Calculated results with some random noise added

With approximate HSE06, we obtain for Si on the In site paired with a missing P atom in zinc-blende InP (remark: at or just beyond a band edge in HSE06) a 0/-1 ionization level above the VBM of 1.39 eV.

Calculations on an extra Li atom between lattice sites and La at a site normally held by Hf on neighbouring sites in monoclinic HfO2 with approximate HSE06 yield a +2/+1 ionization level above the VBM of -0.38 eV.

With approximate HSE06, we obtain for aluminum at a silicon site next to indium substituting for silicon in silicon a transition level above valence band (0/-1) of 0.41 eV.

With approximate HSE06, we obtain for Ge on La's site next to a vacancy of La in hexagonal La2O3 (remark: the host may rearrange around Ge_La–v_La(-4); Ge_La–v_La(-4) may not be converged; some electrons of Ge_La–v_La(-6) may be the host's own; Ge_La–v_La(-6) may not be converged; Ge_La–v_La can rearrange into a lower defect; the host may rearrange around Ge_La–v_La(-6)) a thermodynamic charge transition level (-4/-6) from the valence band of 5.44 eV.

Calculations on substitutional germanium on the yttrium sublattice next to a silicon atom occupying an yttrium site in bixbyite Y2O3 with approximate HSE06 (remark: the host may rearrange around Ge_Y–Si_Y(+4)) yield a complex binding energy for total charge +4 of 0.7 eV.

Calculations on Al on Si's site next to interstitial C in 4H-SiC with approximate HSE06 yield a complex binding energy for total charge 0 of 1.22 eV.

With approximate HSE06, we obtain for Si occupying one Ga site in the first coordination shell of N at an interstitial site in wurtzite GaN a binding energy (positive if they attract) (Si_Ga(+1) + N_i(+1) → Si_Ga–N_i(+2)) of -0.87 eV.

Calculations on In on Sn's site next to Nb on Sn's site in rutile SnO2 in P42/mnm with approximate HSE06 yield a complex binding energy for total charge +1 of 0.33 eV.

Calculations on the first-neighbour pair formed by a vacant Si site and the F-on-O substitution in ZrSiO4 in I41/amd with approximate HSE06 (remark: F_O–v_Si can rearrange into a lower defect) yield a 0/-3 thermodynamic level (from VBM) of 2.32 eV.

With approximate HSE06, we obtain for the N monovacancy adjacent to the Ca_Al substitutional defect in wurtzite AlN (remark: at or just beyond a band edge in HSE06) a position of the -2/-3 level above the VBM of 5.94 eV.

Calculations on a complex of a Sc_Mg substitution and Ti replacing a Mg atom in rock-salt MgO with approximate HSE06 yield a ε(+1/0) above the valence band maximum of 5.69 eV.

With approximate HSE06, we obtain for Na substituting for Cd and P at a site normally held by Te on neighbouring sites in zinc-blende CdTe (remark: the host may rearrange around Na_Cd–P_Te(+2); the host may rearrange around P_Te(+1)) a pair binding energy at total charge +2 of 0.75 eV.